Crystal & Space group & Theory & Spectral reflectance R(λ) at 650 nm [%] \\
\hline
Be$_{2}$YSe$_{3}$ & P6$_{3}$mc & ML-r²SCAN+rVV10 & 14.0 \\
LaMg$_{2}$Ni$_{2}$ & I4/mmm & ML-r2SCAN & 62.4 \\
Zr$_{2}$NiGeSi & C2/m & ML-r2SCAN & 50.2 \\
SrAl$_{3}$Si & Cmcm & ML-r2SCAN & 56.4 \\
Hf$_{4}$FeNi$_{3}$Pt$_{4}$ & C2/m & ML-r2SCAN & 54.6 \\
ErRh3Ca2 & Imma & ML-r2SCAN & 59.3 \\
Mg$_{3}$HfAu$_{4}$ & R$\bar{3}$m & ML-r2SCAN & 72.5 \\
BaPt$_{3}$P$_{2}$ & C2/m & ML-r2SCAN & 51.5 \\
Ba$_{3}$Tm$_{5}$Al$_{2}$Ir$_{3}$Pd$_{9}$ & Immm & ML-r2SCAN & 52.2 \\
Ta$_{3}$SiC$_{4}$ & Pm$\bar{3}$m & ML-r2SCAN & 56.1 \\
YZrTiRh3 & C2/c & ML-r2SCAN & 52.8 \\
ZrAsS & Immm & ML-r2SCAN & 41.6 \\